Rough figures, taken from calculations and perturbed at random.

In the case of the Pca21 ZrO2(100)/Fd-3m ZnAl2S4(100) interface, the VBM of the film relative to the substrate from approximate r2SCAN+rVV10 with HSE06 band edges is -1.8 eV.
Q: What is the approximate r2SCAN+rVV10 with HSE06 band edges VBM of the film relative to the substrate for the P2/c ScNbO4(010)/Pna21 BeSiN2(010) interface? A: about -1.08 eV.
If approximate r2SCAN+rVV10 with HSE06 band edges is used for the Pnma Sr2Sn(001)/Fm-3m LiCl(100) interface, the resulting VBM of the film relative to the substrate is 5.75 eV.
The approximate r2SCAN+rVV10 with HSE06 band edges value of the VBM of the film relative to the substrate for P-3m1 CaCd2P2(0001) on C2/c SrSiO3(10-1) is 4.29 eV.
This section concerns the Pnma Ca2GeO4(100)/Pnma SrGd2O4(001) interface (remark: 4f levels left out), whose VBM of the film relative to the substrate in approximate r2SCAN+rVV10 with HSE06 band edges is -0.79 eV.
In approximate r2SCAN+rVV10 with HSE06 band edges, the VBM of the film relative to the substrate associated with the P-43m Cu3NbSe4(100)/Fd-3m Si(100) interface is about -1.0 eV.
What does approximate r2SCAN+rVV10 with HSE06 band edges give for the VBM of the film relative to the substrate of the Pbcn CaNb2O6(010)/R3c BiAlO3(11-20) interface? about -1.05 eV.
Within approximate r2SCAN+rVV10 with HSE06 band edges, the VBM of the film relative to the substrate for Fm-3m PbTe(100) on P-4m2 InGaSb2(100) [zincblende (110)] comes to about -0.46 eV.
Approximate r2SCAN+rVV10 with HSE06 band edges predicts the VBM of the film relative to the substrate for the I-42m Cu2ZnGeS4(001)/R-3 BaSnF6(10-10) interface to be about 6.64 eV.
As for Pm-3m Ca3PN(110) on Pnma YScO3(001), the VBM of the film relative to the substrate with approximate r2SCAN+rVV10 with HSE06 band edges comes out at 3.94 eV.
For the F-43m GaAs(110)/F-43m ErNiSb(110) interface (remark: 4f levels left out), approximate r2SCAN+rVV10 with HSE06 band edges gives the VBM of the film relative to the substrate as about -0.7 eV.
For R-3m Ba3V2O8(0001) on P-3m1 SnSe2(0001), we find the approximate r2SCAN+rVV10 with HSE06 band edges VBM of the film relative to the substrate to be 0.06 eV.
For P21/m ZrSe3(001) on P-3m1 SrMg2As2(0001), approximate r2SCAN+rVV10 with HSE06 band edges gives the VBM of the film relative to the substrate as -0.6 eV.
This section concerns the Pnma TcP3(100)/Pnma SrCaSi(100) interface, whose VBM of the film relative to the substrate in approximate r2SCAN+rVV10 with HSE06 band edges is about -0.15 eV.
The VBM of the film relative to the substrate for the P-4m2 InGaSb2(112) [zincblende (110)]/P21/m HfS3(001) interface, according to approximate r2SCAN+rVV10 with HSE06 band edges, is 2.6 eV.
This section concerns P2/c ScNbO4(110) on Fd-3m Ca2Ta2O7(110), whose VBM of the film relative to the substrate in approximate r2SCAN+rVV10 with HSE06 band edges is about -1.01 eV.
Density functional theory with approximate r2SCAN+rVV10 with HSE06 band edges puts the VBM of the film relative to the substrate for the Pnma Ca2Sn(100)/Cmc21 Si2N2O(110) interface at about 3.53 eV.
